formula & symmetry & functional & Drude plasma energy ħΩ_p [eV] \\
\hline
Ag3Rh4Pd & I4/mmm & ML-DFT (r2SCAN) & 4.72 \\
Cu5B2Mo3Pd5Pt6 & P1 & ML-DFT (r2SCAN) & 2.73 \\
Ti4AlIn4OsW & P4mm & ML-DFT (r2SCAN) & 2.76 \\
AgSbTe & P213 & ML-DFT (r2SCAN) & 3.13 \\
Mg2NiIr & P4/mmm & ML-DFT (r2SCAN) & 5.59 \\
K2Ba2GaGe2 & P-3m1 & ML-DFT (r2SCAN) & 1.77 \\
Pd2Rh5LiB2 & P-4m2 & ML-DFT (r2SCAN) & 4.57 \\
MnPd3Sn & C2/c & ML-DFT (r2SCAN) & 4.60 \\
Pd4CuSb & Cmmm & ML-DFT (r2SCAN) & 5.70 \\
LaAgAl4 & C2/m & ML-DFT (r2SCAN) & 3.64 \\
Ru6Al5As & Immm & ML-DFT (r2SCAN) & 5.83 \\
TmFe6Sn6 & Pnma & ML-DFT (r2SCAN) & 2.26 \\
FeRuSi & Ima2 & ML-DFT (r2SCAN) & 2.24 \\
Sr2Cu3In & Fmmm & ML-DFT (r2SCAN) & 4.33 \\
Hf2V4Ru3N3 & C2/c & ML-DFT (r2SCAN) & 2.41 \\
Sr2GaGe2 & C2/m & ML-DFT (r2SCAN) & 2.14 \\
CaAuAl & Pnma & ML-DFT (r2SCAN) & 3.91 \\
HgSn6Se8 & R-3 & ML-DFT (r2SCAN) & 1.61 \\
Pr6Y2Ga28Pd3Pt & R-3m & ML-DFT (r2SCAN) & 3.09 \\
Pt6Mg2Ga & P-62m & ML-DFT (r2SCAN) & 4.21 \\
ordered Sr1.5Ca1.5Ag2 & Amm2 & ML-DFT (r2SCAN) & 3.05 \\
Gd2Co7 & Pbca & ML-DFT (r2SCAN) & 2.41 \\
Er2Pt & P6/mmm & ML-DFT (r2SCAN) & 2.98 \\
BiAl2SnTe4 & P2/m & ML-r2SCAN+rVV10 & 4.17 \\